Q: What does ML-r²SCAN give for a-Ga6Se94 (remark: a learned potential made the glass)?
A: The zero-frequency dielectric constant is 8.9.

Task: estimate the ML-r²SCAN result for amorphous 64.7TiO2·15.6Ga2O3·19.7PbO (remark: a learned potential made the glass).
Answer: zero-frequency dielectric constant 23.3

Task: estimate the ML-r²SCAN result for amorphous Zr41Si30Ba29 oxide (remark: a learned potential made the glass).
Answer: zero-frequency dielectric constant 13.6

Q: What does ML-r²SCAN give for amorphous Ti56Ge24W10Ga10 oxide (remark: a learned potential made the glass)?
A: The zero-frequency dielectric constant is 16.2.

Task: estimate the ML-r²SCAN result for a-Si52N27O13H8 (2.494 g/cc) (remark: a learned potential made the glass).
Answer: zero-frequency dielectric constant 10.0

Task: estimate the ML-r²SCAN result for amorphous B29N56C15 at 2.341 g/cm³ (remark: a learned potential made the glass).
Answer: zero-frequency dielectric constant 6.21

Q: What does ML-r²SCAN give for amorphous 51MgO·23HfO2·19ZrO2·7SiO2 (remark: a learned potential made the glass)?
A: The zero-frequency dielectric constant is 15.1.

Q: What does ML-r²SCAN give for amorphous Hf87Ba13 oxynitride with 14% N (remark: a learned potential made the glass)?
A: The zero-frequency dielectric constant is 19.0.